Estimates, from a fitted model

Columns: ML-estimated melting temperature [K]; ML-estimated Debye temperature θ_D [K]; ML-estimated thermal conductivity [W/(cm K)]; ML-estimated volume per atom [Å³]; ML-estimated Young's modulus [GPa]
Cs₆Ba₂Na₃HoCl₁₆ = 1000, 179, 0.0052, 32.5, 25.3
SrLi2CaP2O8 = 1600, 519, 0.0213, 11.80, 103
LiHoO2 = 2200, 423, 0.0490, 12.88, 143
Ta₂As₄O₁₅ = 1500, 366, 0.055, 14.53, 103
YbGe3 = 1100, 292, 0.187, 19.58, 115
KGdCl₄ = 900, 202, 0.0137, 27.4, 26.9
Co₃Sn₇ = 1100, 309, 0.152, 18.97, 150
CeSc₆Ga₅ = 1500, 323, 0.0235, 21.4, 109
Rb₆LaAu₃Br₁₈ = 710, 117, 0.00400, 34.8, 16.3
I14H16CuF12Cs2O2 = 430, 133, 0.0081, 20.9, 13.3
CaSiPd = 1500, 281, 0.224, 20.1, 77
Fe₂In₄MnSe₉ = 1200, 196, 0.0166, 25.7, 45.1
SbF5 = 370, 234, 0.0257, 15.06, 34.3
Li3BiS3 = 1000, 260, 0.0093, 19.65, 45.3
Ho₂₆Ru₈Sn₉ = 1500, 211, 0.0229, 24.8, 97
CsPdF3 = 1100, 235, 0.0272, 17.74, 53